According to ML-r2SCAN meta-GGA, Pt2ZrMg in P6_3/mmc, #194 has an imaginary part of the dielectric constant at a wavelength of 633 nm of 12.2.
According to ML-r2SCAN meta-GGA, Mo2NiPt8 in C2/m, #12 has an imaginary part of the dielectric constant at a wavelength of 633 nm of 40.3.
According to ML-r2SCAN meta-GGA, YPdRuNi2 in I-4m2, #119 has an imaginary part of the dielectric constant at a wavelength of 633 nm of 27.1.
According to ML-r2SCAN+rVV10, HfNiBi in R-3m, #166 has an imaginary part of the dielectric constant at a wavelength of 633 nm of 15.3.
According to ML-r2SCAN meta-GGA, La3YCuPt5 in P-3m1, #164 has an imaginary part of the dielectric constant at a wavelength of 633 nm of 15.5.
At the ML-r2SCAN meta-GGA level, SrLaIn2 in P2_1/m, #11 shows an imaginary part of the dielectric constant at a wavelength of 633 nm of 17.9.
According to ML-r2SCAN meta-GGA, Ta6AgAu in Pm-3, #200 has an imaginary part of the dielectric constant at a wavelength of 633 nm of 29.8.
At the ML-r2SCAN+rVV10 level, Ca4SbMo3Se2N5 in Cm, #8 shows an imaginary part of the dielectric constant at a wavelength of 633 nm of 6.2.
According to ML-r2SCAN meta-GGA, Hf4MnRh3 in I4/mmm, #139 has an imaginary part of the dielectric constant at a wavelength of 633 nm of 17.6.
At the ML-r2SCAN meta-GGA level, TaVC in P3m1, #156 shows an imaginary part of the dielectric constant at a wavelength of 633 nm of 23.0.
According to ML-r2SCAN meta-GGA, LaW2Ga2 in P4/nmm, #129 has an imaginary part of the dielectric constant at a wavelength of 633 nm of 24.5.
At the ML-r2SCAN meta-GGA level, SrZnScAl2 in Imm2, #44 shows an imaginary part of the dielectric constant at a wavelength of 633 nm of 17.3.
At the ML-r2SCAN meta-GGA level, Ta3Cr8Si in P3m1, #156 shows an imaginary part of the dielectric constant at a wavelength of 633 nm of 36.1.
According to ML-r2SCAN meta-GGA, Sc2InGa6SnPt6 in P4/mmm, #123 has an imaginary part of the dielectric constant at a wavelength of 633 nm of 18.2.
According to ML-r2SCAN meta-GGA, CaYAg2 in P4/mmm, #123 has an imaginary part of the dielectric constant at a wavelength of 633 nm of 6.0.
According to ML-r2SCAN meta-GGA, TiRuZn11 in C2/m, #12 has an imaginary part of the dielectric constant at a wavelength of 633 nm of 21.9.